crystal & space group & system & theory & CBM effective mass [m0] \\
\hline
Na4Li2Ca3V3Cl18 & R3 & - & ML-r²SCAN+U+rVV10 & 11 \\
GaO3Tl & P63/mmc & - & ML-r2SCAN meta-GGA & 0.17 \\
CeCs2O8P2 & P-3 & - & ML-r²SCAN+U & 44 \\
LiNaO3Sn & C2/m & - & ML-r2SCAN meta-GGA & 0.4 \\
Bi2CoO6Ti & Pm & - & ML-r²SCAN+U & 0.5 \\
NaAgMgSe2 & P3m1 & - & ML-r²SCAN+rVV10 & 0.17 \\
AlFe2Li5O8 & C2 & - & ML-r²SCAN+U & 4 \\
Rh2Sn2TiZr & I212121 & - & ML-r2SCAN meta-GGA & 1.2 \\
InNaSSe & R3m & - & ML-r²SCAN+rVV10 & 0.3 \\
CaO6PtW & P312 & - & ML-r2SCAN meta-GGA & 2.7 \\
Tl2GeF6 & Fm-3m & - & ML-r2SCAN meta-GGA & 0.6 \\
C6FeKLaN6 & P-31c & - & ML-r2SCAN meta-GGA & 4 \\
Ag2Ho2O10Sb2Sr & P43212 & - & ML-r2SCAN meta-GGA & 0.4 \\
AlCu2FeO5 & Pm & - & ML-HSE06 with spin-orbit coupling where it matters & 4 \\
Br3Y & R-3 & - & ML-r²SCAN+rVV10 & 2.1 \\
C12H21NO2 & Cc & - & ML-r²SCAN+rVV10 & 6 \\
Ca9O35Pb6V10 & P42/nnm & - & ML-r²SCAN+U & 3 \\
AgF3Li & Cmmm & - & ML-r2SCAN meta-GGA & 5 \\
Ag2AsF5O & Imm2 & - & ML-r2SCAN meta-GGA & 0.6 \\
B6BaO16Ra3Sb2 & P-1 & - & ML-r2SCAN meta-GGA & 2.4 \\
LiCd6Al6SbO18 & R-3 & carriers: electrons & ML-HSE06 with spin-orbit coupling where it matters & 0.4 \\
F4K2Pb & I4/mmm & - & ML-r²SCAN+U & 0.7 \\
AgBr4OTa & C2 & - & ML-r²SCAN+rVV10 & 1.5 \\
LaLu(CN2)3 & R3c & - & ML-r2SCAN meta-GGA & 2.0 \\
Ba4O13TeTi3 & P21/c & - & ML-r2SCAN meta-GGA & 4 \\
Br3ClH2Tl2 & P3m1 & - & ML-r²SCAN+rVV10 & 0.5 \\
N5Si3Y & P212121 & - & ML-r2SCAN meta-GGA & 3 \\
Cd2P2Se6 & R-3 & - & ML-r²SCAN+rVV10 & 0.21 \\
Li3Fe3OF7 & Cc & - & ML-r2SCAN meta-GGA & 1.0 \\
CdGaIO6 & P-31c & - & ML-r2SCAN meta-GGA & 0.3 \\
P6Sr8Zn & P63/mcm & - & ML-r2SCAN meta-GGA & 0.5 \\
B2BaCaF10 & P21 & - & ML-r2SCAN meta-GGA & 0.6 \\